# Learned estimates of DFT results (not simulated directly)

formula  symmetry  system  theory  energy of formation [eV]
rhombohedral Rb3Hf21Ge4  #166  neutral Ge vacancy (V_Ge), Ge-rich limit  ML-r²SCAN  3.31
monoclinic Ti3SnC  #15  neutral Sn vacancy (V_Sn), Sn-rich limit  ML-r²SCAN  3.19
tetragonal Ti2CuGa5  #123  neutral Ga vacancy (V_Ga), Ga-rich limit  ML-r²SCAN  1.12
cubic Ti4Se3  #221  neutral Se vacancy (V_Se), Se-rich limit  ML-r²SCAN  3.80
rhombohedral Ca2Lu3N4  #166  neutral N vacancy (V_N), N-rich limit  ML-r²SCAN  4.10
hexagonal Hf6NiSi2  #189  neutral Ni vacancy (V_Ni), Ni-rich limit  ML-r²SCAN  2.11
rhombohedral InHfSbS5  #146  neutral S vacancy (V_S), S-rich limit  ML-r²SCANh  1.85
AgSiFe  Pnma  neutral Ag vacancy, Ag-rich  ML-r²SCAN  0.55
hexagonal V2GaN  #194  neutral Ga vacancy (Vac_Ga), Ga-rich limit  ML-r²SCAN  1.83
orthorhombic Fe3CoIr2  #65  neutral Ir vacancy (V_Ir), Ir-rich limit  ML-r²SCAN  1.75
orthorhombic Hf21Ir11  #38  neutral Hf vacancy (V_Hf), Hf-rich limit  ML-r²SCAN  1.59
rhombohedral Y2SnC  #166  neutral C vacancy (V_C), C-rich limit  ML-r²SCAN  1.31
cubic AgTaO3  -  neutral O vacancy (V_O), O-rich limit  ML-r²SCAN  4.61
Ca2TiO4  Pnma  neutral O vacancy, O-rich  ML-r²SCAN  6.53
tetragonal FeCo13Si2  #97  neutral Co vacancy (V_Co), Co-rich limit  ML-r²SCAN  1.11
tetragonal Na4SnO4  #114  neutral O vacancy (V_O), O-rich limit  ML-r²SCAN  3.48